Surrogate-model predictions

SnO in P4/nmm, Co on interstitial sites in charge state +2, tetragonal by ML-r2SCAN => diffusion barrier 0.62 eV
LaAlO3 in R-3c, interstitial Sn diffusion, rhombohedral, charge +2 by ML-estimated HSE06 => migration barrier 1.5 eV
wurtzite ZnO in P63mc, H_i interstitial next to a Mn interstitial by ML-HSE06 (remark: shallow levels aren't counted) => +2/+1 ionization level above the VBM 1.62 eV
wurtzite GaN in P63mc, Ag on the Ga site next to an As atom occupying a N site by estimated HSE06 (remark: shallow levels aren't counted) => +3/+2 ionization level above the VBM 0.11 eV